crystal	symmetry	system	functional	remark	result
InAs₁₋ₓPₓ (x = 0.875)/GaAs interface, pseudomorphic on InP(001)	-	-	ML-HSE06 + SOC	this method failed a lab check	valence band offset ΔEv (positive if lower in GaAs) -0.51 eV
amorphous Ga24Se17Te59	-	-	ML-r2SCAN with HSE06's shift	a learned potential made the glass; this method failed a lab check	predicted Tauc band gap 0.74 eV
P3̄m1 SrMg₂As₂(0001) with an I4/mcm Mo₂B(211) overlayer, lattice match 2	-	-	ML-r2SCAN+rVV10	this method failed a lab check	W_sep 1.78 J/m^2
amorphous Hf₂₂.₄Zr₁₁.₆O₆₂N₄	-	-	ML-r2SCAN+rVV10	a learned potential made the glass	ρ 8.22 g/cm³
titanium iridium oxide (TiIr₃O₈)	No. 71	(010) surface	an ML model of the study of adsorption in HSE06+D4 (starting from r2SCAN's structures)	-	adsorption energy of oxygen from HSE06 with the D4 dispersion correction 1.79 eV
Pr3Ti6Tl2In15Rh3	C2/m	In and Rh on each other's sites, charge: 0	ML-DFT-r2SCAN	-	energy required to interchange two atoms on nearby lattice sites 1.26 eV
Re(0001) on Mg-ended KMgF3(001) (cubic perovskite structure)	-	-	ML-r2SCAN+rVV10 with HSE06 band edges	-	Schottky barrier to the conduction band 4.68 eV
crystalline Ru₃Pt/HfSiO₄	-	-	ML-DFT-r2SCAN	a learned potential made the glass	unrelaxed interfacial separation energy per unit area 0.86 J/m^2
CrRu7O8F8	P21	-	ML-r2SCAN+U	-	B0 174 GPa
Ba2Zr3O8	C2/m	-	ML-r2SCANh	-	optical dielectric constant 3.56
amorphous indium-germanium-tellurium-selenium (5 at.% In, 7 at.% Ge, 78 at.% Te and 10 at.% Se)	-	-	ML-r2SCAN with HSE06's shift	a learned potential made the glass; this method failed a lab check	predicted Tauc band gap 0.60 eV
ruthenium containing dissolved yttrium at 600 kelvin	-	-	ML-DFT-r2SCAN	-	Gibbs free energy of grain boundary segregation -1.12 eV
amorphous tin-gallium-calcium (53 at.% Sn, 43 at.% Ga and 4 at.% Ca)	-	-	ML-r2SCAN with HSE06's shift	a learned potential made the glass; this method failed a lab check	predicted Tauc band gap 0.55 eV
Ca₂CN₂F₂	No. 164	-	ML-DFT-HSE06	-	predicted energy gap 5.43 eV
Ta3Mn7B2	R-3m	-	ML-DFT-r2SCAN	-	unscreened plasma frequency 1.92 eV
scandium sulfide (Sc₃S₄)	No. 227	scandium–sulfur anti-site defect pair, charge: 0	ML-DFT-r2SCAN	-	energy required to interchange two atoms on nearby lattice sites 7.89 eV
PdGa/4H-SiC(0001)	-	-	ML-r2SCAN with HSE06 band edges	this method failed a lab check	Schottky barrier to the conduction band 1.60 eV
crystalline NbWC₂/HfO₂, interfacial oxygen 4.5 nm⁻²	-	-	ML-DFT-r2SCAN	a learned potential made the glass	unrelaxed interfacial separation energy per unit area 2.76 J/m^2
rubidium calcium tin chloride (Rb₃CaSn₂Cl₉)	No. 164	-	ML-r2SCAN+U+rVV10	-	electron band mass 0.62 m₀
yttrium beryllium silicide (Y₂BeSi₂)	No. 136	(100) surface	ML-DFT-r2SCAN	-	workfunction 3.87 eV
Al0.625Ga0.375P0.375Sb0.625/Al0.5Ga0.5As0.875Sb0.125 on InP(001)	-	-	ML-HSE06 + SOC	this method failed a lab check	valence band offset ΔEv (positive if lower in Al₀.₅Ga₀.₅As₀.₈₇₅Sb₀.₁₂₅) 0.15 eV
amorphous Al₁₈.₆Si₁₇.₄Ti₃.₆O₄₁N₁₉.₃	-	-	an ML model of a learned potential	-	ρ 2.85 g/cm³
amorphous Ge23Se73S4	-	-	ML-r2SCAN+rVV10	a learned potential made the glass	formation energy -0.12 eV per atom
C₂H₂Cl₂Cu₂N₃	No. 52	-	ML-r2SCAN+rVV10	-	mh* 5.3 m₀